A fitted model's guesses.

With ML-HSE06, we obtain for a-SiO2-Y2O3-MgO (molar ratio 51.5:22.7:25.8) (remark: a learned potential made the glass) an estimated band gap E_g including band-tail states of 5.56 eV.